About these data: all values are estimated by a machine-learned model of the named method and are neither calculated nor measured. Some random noise has been added.

With exchange and correlation described by ML-estimated DFT (r2SCAN), the relaxed separation work (lower of the values for leaving the impurity on the film or on the substrate) for a layer of Pb (001) on a substrate of TaN (110) (rock salt structure) with 11.9 atoms of B per square nanometre sandwiched between them (remark: not checked against measurements) is 1.0 J/m².
Property: film-substrate work of separation (including relaxation, with the impurity remaining on the surface where it is more stable); system: Ta (110) bonded to Ti-terminated Ti2AlN (0001) (211 MAX type) with 6.5e14 atoms/cm² of Mn in between (remark: this method has passed no lab check, and failed one on pairs that react); ML-estimated r2SCAN+rVV10 value: about 4.79 J/m².
Checked the ML-estimated DFT (r2SCAN) work of adhesion (energy per area to part the interface into relaxed surfaces, leaving the impurity where the energy is lower) for the Cu (001)/CoSi (110) (FeSi type) stack with C impurities at 7.4e14 cm⁻² between the layers (remark: not checked against measurements) and got about 1.66 J/m².
System: the Al (001)/B-terminated AlB2 (0001) (aluminium diboride type) stack with 3.2 atoms of N per square nanometre between the layers (remark: not checked against measurements); functional: ML-estimated DFT (r2SCAN); work of separation: 1.7 J/m².
Our ML-estimated DFT (r2SCAN) estimate of the impurity-modified work of separation for Tl (0001) bonded to TaC (001) (rock salt type) with 3.0 atoms/nm² of N in between (remark: not checked against measurements) is 0.6 J/m².
At the ML-estimated r2SCAN+rVV10 level, the relaxed work of adhesion for the Tl (0001)/Ti-terminated Ti2AlN (0001) (211 MAX type) junction incorporating N impurities at 6.0e14 cm⁻² (remark: this method has passed no lab check, and failed one on pairs that react) is 1.3 J/m².
